Estimates only: a machine-learned model predicted what each named method would give, and no value below is a calculation or measurement. Some random noise has been added.

The estimated HSE06 functional places the pair binding energy for neutral pair from neutral constituents (energy released on pairing) for Ag on Ge's site next to interstitial H in diamond-cubic Ge (Fd-3m) at 1.6 eV.
As for the defect in diamond-cubic Ge (Fd3̄m) made by adding a single S interstitial to a single Te4V defect, the incremental binding energy (separate cluster and interstitial minus the combined complex, all neutral) with estimated HSE06 comes out at 0.6 eV.
The estimated HSE06 binding energy (positive if they attract) (between neutral defects) for the complex formed by a zirconium-on-silicon substitution and an iron-on-germanium substitution in zinc blende SiGe (an ordered alloy) is 1.91 eV.
In the estimated HSE06 description of a Se-on-Si substitution adjacent to a Na interstitial defect (Se_Si–Na_i) in zinc-blende Si0.5Ge0.5 (ordered alloy structure), the E_b (neutral defects, isolated defects minus complex) is about 0.6 eV.
We report the estimated HSE06 pairing energy for neutral defects (energy cost of separating the pair) for Hf on Ge's site next to interstitial Mn in diamond-cubic Ge (Fd-3m) as 1.33 eV.
At the estimated HSE06 level, the attachment energy (one extra neutral interstitial joining a neutral cluster, positive if bound) for the defect in diamond cubic elemental silicon made by adding one Cu atom in an interstitial position to a dopant-vacancy complex of composition Al2V is 2.8 eV.
The estimated HSE06 value of the complex binding energy (isolated defects minus complex) for neutral pair from neutral constituents for a cadmium–scandium defect pair (Cd_Si–Sc_i) in diamond cubic silicon is 2.0 eV.
For the E_bind (neutral defects, > 0 is attractive) for Zr on Ge's site next to interstitial Cu in diamond-cubic Ge (Fd-3m), the estimated HSE06 value is 2.4 eV.
In estimated HSE06, the E_bind for neutral defects (positive if bound) associated with a substitutional hafnium impurity at the germanium site complexed with a vanadium interstitial defect in zinc-blende Si0.5Ge0.5 (atomically ordered alloy) is about 1.4 eV.
Property: association energy (neutral defects, positive = bound); system: the (Cuᵢ–Zrᵢ) defect complex in zinc-blende SiGe (modeled as an ordered alloy); estimated HSE06 value: 0.84 eV.
